Estimates, from a fitted model

# ML-estimated band gap [electron-volts]; ML-estimated Debye characteristic temperature [K]; ML-estimated bulk modulus [GPa]; ML-estimated elastic modulus [gigapascals]; ML-estimated thermal conductivity [W/(cm K)]
Mg0.02Fe0.98CoO2 2.52, 460, 170, 151, 0.064
NaBaCO3F 6.21, 330, 51, 58, 0.0152
Ca4P2Se6O21 5.04, 333, 46, 58, 0.0149
P21/m KGeCl3 3.94, 173, 13, 16.7, 0.0081
Pr1.5Eu1.5GaWO9 2.86, 386, 150, 168, 0.0224
Si0.85B0.15 0.71, 634, 110, 170, 0.196
SrS13 2.52, 193, 12, 17.7, 0.0122
K3PO4 6.10, 339, 39, 42.4, 0.0157
P2S3 3.11, 226, 14, 27.0, 0.0291
CsMg2B3O7 6.96, 436, 58, 84, 0.0277
NaGaTe0.6S1.4 2.86, 221, 34, 34.9, 0.0155
H4K3Pd4Br4S4 2.00, 165, 20, 23.0, 0.0114
Nb3AgGeSe7 0.61, 233, 69, 88, 0.0116
RbAlTe2 2.61, 144, 16, 22.8, 0.0112
SrSn0.86Hf0.14O3 4.52, 503, 160, 216, 0.0319
Na2ZnSi2Se6 2.96, 199, 25, 32.4, 0.0093